formula & space group & theory & shear modulus [GPa] \\
\hline
PtNi$_3$Tc$_2$Ti$_2$Ca & No. 12 & ML-r2SCAN & 62 \\
Gd3Os & Pnma & ML-r2SCAN & 26.3 \\